Formula; Symmetry; Case; Method; Remark; Result
Rh3Ti on amorphous ZrO2 with 4.5 O/nm² between them; -; -; ML-r²SCAN; a learned potential made the glass; unrelaxed work of separation 3.6 J/m²
Ag3 N1 O3 Se1; R3c, No. 161; sulfur-on-nitrogen substitution (SN); ML-DD-RSH-CAM; further charges may be stable; transition level above valence band (+1/0) 1.7 eV
Se1 Sn1; Pnma, No. 62; tin vacancy diffusion, ion charge: 2, path: the easiest; ML-HSE06 on a learned potential's paths; -; migration barrier 0.8 eV
ordered Mg0.2Hg0.8Se; P3m1, No. 156; neutral vacant mercury site (VHg), Hg-rich; ML-r2SCAN+rVV10; -; formation energy 1.6 eV
Zn4InAsS4; R3m; (11-20) surface; ML-r2SCAN+rVV10; -; ionization energy 5.6 eV
amorphous Si37Hf34B16Ca13 oxide; -; -; ML-r2SCAN+rVV10; a learned potential made the glass; density 4.8 g/cm³
junction between SrHf0.5Sn0.5O3 and Sr0.5Pb0.5HfO3 on a (001) SrTiO3 substrate; -; -; an ML model of a dielectric-dependent hybrid+SOC; this method failed a lab check; electron barrier from the first layer into the second -1.6 eV
Bi1 O2 Zn2; I4/mmm, No. 139; -; ML-r²SCAN; -; shear modulus 21 GPa